- SrYPt₄ (space group F-43m, cubic): ML-r2SCAN interband ε2 (1.25 eV) 27.8
- Hf3Ti2PtGa3 (space group P-62m): ML-r2SCAN interband ε2 (1.25 eV) 27.3
- TiVIr (space group Amm2, orthorhombic): ML-r2SCAN interband ε2 (1.25 eV) 45.0
- HfGa4Ru5 (space group P4/mmm): ML-r2SCAN interband ε2 (1.25 eV) 6.5
- Zr₂Al₂Ni₂PtRh (space group Cmmm, orthorhombic): ML-r2SCAN interband ε2 (1.25 eV) 24.0
- Cr₁₃Ru₁₆ (space group I-43m, cubic): ML-r2SCAN interband ε2 (1.25 eV) 57.7
- Cu5Sn7Ga (space group Fm-3m): ML-r2SCAN interband ε2 (1.25 eV) 50.3
- HfScTiZn (space group I4mm): ML-r2SCAN interband ε2 (1.25 eV) 31.0
- Ca₂IrBe₃Pd₄ (space group P-4m2, tetragonal): ML-r2SCAN interband ε2 (1.25 eV) 30.3
- La₆Mg₃Al₃Ag₂Ir₄ (space group P6₃/mmc, hexagonal): ML-r2SCAN interband ε2 (1.25 eV) 31.5
- Fr3O (space group I4/m): ML-r2SCAN+rVV10 interband ε2 (1.25 eV) 1.88
- ScTaIr₆ (space group Fm-3m, cubic): ML-r2SCAN interband ε2 (1.25 eV) 29.6